{"compound": "cubic NdSe(100)/rhombohedral RbErO2(0001) stack", "method": "ML-r²SCAN+rVV10 with HSE06 band edges", "remark": "this method failed a lab check; 4f levels left out", "Schottky barrier to the conduction band [eV]": 4.44}
{"compound": "Hf5Sn3 on Si(001)", "method": "ML-r²SCAN with HSE06 band edges", "remark": "this method failed a lab check", "Schottky barrier to the conduction band [eV]": 0.33}